Estimates, from a fitted model

# ML-estimated Young's modulus [GPa]; ML-estimated formation enthalpy [eV/atom]
cubic manganese nitride Mn2N (Fm-3m, #225) | 220 -0.37
titanium zirconium oxide Ti0.4Zr0.6O2 | 230 -3.55
potassium thallium silver telluride K0.1Tl0.9AgTe | 29 -0.26
gadolinium calcium aluminum oxide Gd2CaAl2O7 | 260 -3.64
SiW | 370 -0.24
Gd5Ge1.96Pt2.04 | 90 -1.04
potassium sodium boride K0.92Na0.08B5.67 | 220 -0.16
hexagonal hafnium zirconium boride Hf0.22Zr0.78B2 (P6/mmm, #191) | 521 -1.07
intermetallic Co2.77Rh1.23 | 240 -0.01
scandium aluminum boride ScAlB4 | 350 -0.61
niobium vanadium chromium oxide NbVCr2O8 | 190 -2.53
HBS2 | 26 -0.42
CuH6N2Cl | 26 -0.41
Nb0.9Co2.1 | 270 -0.18
lanthanum aluminum carbide La3AlC | 90 -0.39
cubic barium yttrium niobium sulfide Ba2YNbS6 (Fm-3m, #225) | 79 -1.97
hafnium tantalum carbide Hf0.6Ta0.4C0.94 | 500 -1.03
SrH2O2 | 48 -2.01
Mo4NbNO4 | 270 -1.48
Sn0.997Se0.95S0.05 | 45 -0.45
S0.03Ni0.97 | 210 -0.02
titanium tungsten carbide Ti0.8W0.2C | 502 -0.84
neodymium nickel carbide Nd2NiC | 73 -0.36
Ag2S0.03Se0.97 | 35 -0.13
BiCdSbSe4 | 42 -0.38
intermetallic Ti0.9In0.1 | 130 -0.10
intermetallic Al0.96Zn0.04 | 80 -0.04
Ti0.8Ta0.2C (Fm-3m) | 490 -0.95
CeB6N9 | 140 -1.11
Sn2Sr10Ba6P6O11 | 79 -2.28
Ta2.47Ti5.53O0.02 | 74 -0.03